Formula; Space group; Case; Method; Work function [eV]
Zr5Te2(001) slab; No. 66; -; ML-DFT-r2SCAN; 3.59
AlTa3Ru4; I4/mmm; (102) surface; ML-DFT-r2SCAN; 4.23
Pd6SbTe2(107) slab; No. 107; -; ML-DFT-r2SCAN; 4.70
PrReZrSi2; I-4m2; (001) surface; ML-DFT-r2SCAN; 2.35